Provenance: each value below was estimated by a machine-learned model emulating the named method, and none was calculated or measured. Some random noise has been added.

The entry for a complex of one vacancy and two C and one Se on adjoining lattice sites in α-Ge records the surrogate HSE06 total binding energy (energy released on assembling the neutral cluster from isolated neutral defects) as 2.6 eV.
With the surrogate HSE06 functional, the binding energy (positive if they attract) (between neutral defects) for the Mn_Ca-P_Ca complex in calcium fluoride (Fm-3m, no. 225) works out to about 1.4 eV.
Note on an interstitial chromium atom at the interface of Nb3Rh (relaxed from COD 1538197) on Si(100) (remark: an idealized interface): segregation energy (energy change on moving the dopant from inside the semiconductor to its most stable interface site) with surrogate r²SCAN is -1.9 eV.
With the surrogate HSE06 functional, the association energy (neutral pair from neutral constituents, positive means attraction) for C on Ge's site next to Cu on Ge's site in zinc-blende SiGe (F-43m, an ordered alloy) works out to 0.4 eV.
Surrogate r²SCAN puts the interface segregation energy (referenced to the dopant inside the semiconductor, negative if the best interface site attracts it) for an interstitial chlorine atom at the interface that Si(100) forms with ScPd3 (remark: an idealized interface) at -2.92 eV.
Q: What is the surrogate r²SCAN segregation energy (energy change on moving the dopant from inside the semiconductor to its most stable interface site) for the H_i defect in the interfacial region of a-Al2O3/Si(100) (remark: an idealized interface; a learned potential made the glass)? A: about -0.62 eV.
Surrogate HSE06 binding energy (positive if they attract) (between neutral defects) for a complex of a chromium-on-germanium substitution and an interstitial palladium atom in zinc-blende Si0.5Ge0.5 (ordered mixed crystal): 1.59 eV.
